Surrogate-model predictions

- TiRe(100)/RbTbSe2(0001) junction: ML-predicted r²SCAN+rVV10 (remark: this method failed a lab check: work of separation) work of separation W_sep 0.6 J m-2
- MoSe2(0001)/Mg2PN3(100) junction: ML-predicted r²SCAN+rVV10 work of separation W_sep 0.4 J m-2
- CuAl2(101)/In(101) junction: ML-predicted r²SCAN+rVV10 work of separation W_sep 1.4 J m-2
- TaNi2(001)/Cu3Sn(001) junction: ML-predicted r²SCAN+rVV10 work of separation W_sep 3.2 J m-2